amorphous Nd0.6La0.4O1.5 on 4H-SiC | ML-r2SCAN with hybrid band edges (remark: a learned potential made the glass; this method failed a lab check; 4f levels left out) | CBO (Nd0.6La0.4O1.5 relative to 4H-SiC): -0.13 eV
a-Hf0.8Y0.2O1.16N0.5/4H-SiC | ML-r2SCAN with hybrid band edges (remark: a learned potential made the glass; this method failed a lab check) | CBO (Hf0.8Y0.2O1.16N0.5 relative to 4H-SiC): 0.12 eV